C14H10N4 [P-1, #2] by ML-HSE06 => estimated band gap Eg 3.5 eV
La4Er2Hf4Zn9Re [R3m, #160], (01-12)-oriented surface by ML-r2SCAN => electron work function 3.2 eV
Sc2Ti2InSeS2 [I41/amd, #141] by ML-r2SCAN => compression modulus 96 GPa
amorphous Zr0.8Zn0.2O1.8 on 4H-SiC by ML-r2SCAN with hybrid band edges (remark: a learned potential made the glass; this method failed a lab check) => band offset CBM(Zr0.8Zn0.2O1.8) − CBM(4H-SiC) 0.3 eV
CsNiV3O9 [P-6c2] by ML-r2SCAN => effective mass of holes 8 m0
CuTi16V7O40 [P-1] by ML-r2SCAN+U => compression modulus 182 GPa
BP (110)/Hf2Si interface by ML-r2SCAN => interface energy 1.3 J/m2
GaScO3 [P63cm, #185], T = 300 K by ML-r2SCAN+U => lattice thermal conductivity κ_pure of isotopically pure material 13 W/(m K)
Sb(0001) on Sn-ended Zr2SnC(0001) (211 MAX structure) by ML-r2SCAN+rVV10 (remark: this method failed a lab check) => work of interfacial separation per unit area 0.8 J/m2
amorphous Ga16S48Se36 by ML-r2SCAN+rVV10 (remark: a learned potential made the glass) => density 3.4 g cm⁻³
Fm-3m Ag (100) contact on P-4m2 Si3Ge (110) [diamond structure (100)] by ML-r2SCAN+rVV10 with HSE06 band edges (remark: this method failed a lab check) => Schottky barrier Φn 0.5 eV
amorphous aluminum lanthanum scandium silicon oxide (La/(Al+La+Sc+Si) = 0.21, Sc/(Al+La+Sc+Si) = 0.16, Si/(Al+La+Sc+Si) = 0.09) by ML-r2SCAN (remark: a learned potential made the glass) => ΔEf -3.3 eV per atom
a-Ge-Te (42 at.% Te, balance Ge) by ML-r2SCAN+D3 (remark: a learned potential made the glass) => ΔEf 0.1 eV per atom
Sc2AlN [C2/c, #15], V_{N} migration, path: the easiest by ML-r2SCAN on a learned potential's paths => migration barrier Em 2.8 eV
Pnma CaSnO3 (010)/P-31m PbSb2O6 (11-20) junction by ML-r2SCAN+rVV10 with HSE06 band edges => band offset VBM(CaSnO3) − VBM(PbSb2O6) -1.0 eV
P4/nmm NdSF (001)/P42/mnm SnO2 (110) junction by ML-r2SCAN+rVV10 with HSE06 band edges (remark: 4f levels left out) => band offset VBM(NdSF) − VBM(SnO2) 1.6 eV
Ba3Co2Cu2IrO10 [C2/m, #12], T = 300 K by ML-r2SCAN => lattice thermal conductivity κ_pure of isotopically pure material 2.7 W/(m K)
interface of AlGaAs (Al content 75%) with Al0.25Ga0.75As0.5625Sb0.4375, pseudomorphic on GaAs(110) by ML-HSE06 + SOC (remark: this method failed a lab check) => band offset VBM(Al0.75Ga0.25As) − VBM(Al0.25Ga0.75As0.5625Sb0.4375) -0.9 eV
KCuS4 [C2/c, #15], Mn_{Cu} defect by an ML model of the study of a defect (r2SCAN, against HSE06's band edges) (remark: further charges may be stable) => defect formation enthalpy at mid-gap EF under the growth conditions most favourable to the defect 1.1 eV
P42/mnm TiO2 (110) on Cmcm TaB (010), coincidence cell 4 by ML-r2SCAN+rVV10 (remark: this method failed a lab check) => interface separation energy 2.8 J/m2
AgSc2S4 [Fd-3m] by ML-r2SCAN+rVV10 => estimated band gap Eg 0.0 eV
InAs0.875Sb0.125/Al0.6875Ga0.3125Sb on InAs(001) by ML-HSE06 + SOC (remark: this method failed a lab check) => band offset CBM(Al0.6875Ga0.3125Sb) − CBM(InAs0.875Sb0.125) 1.4 eV
GaBiO3 [C2/c, #15] by ML-HSE06 => estimated band gap Eg 3.9 eV
PCr2N5 [P3, #143] by ML-r2SCAN => estimated band gap Eg 0.0 eV